formula; space group; theory; remark; result
VAl₂BeSc₃Nd₄O₁₆; P2₁/m, monoclinic; ML-r2SCAN; -; static dielectric constant 20
LaIn₀.₇₅Sc₀.₂₅O₃/SrHfO₃ heterojunction, pseudomorphic on SrHf₀.₇₅Sn₀.₂₅O₃(001); -; an ML model of a dielectric-dependent hybrid with spin–orbit coupling; this method failed a lab check; hole barrier from the first layer into the second 0.7 eV